Estimates from a network trained on simulations (not simulated directly).

K(110) on a KCl(110) (rock salt type) substrate by ML-r2SCAN+rVV10 (remark: this method failed a lab check) => ideal work of separation 0.2 J/m2
In(101) on a NaTaO<sub>3</sub>(010) (orthorhombic perovskite type) substrate by ML-r2SCAN+rVV10 (remark: this method failed a lab check) => ideal work of separation 0.5 J/m2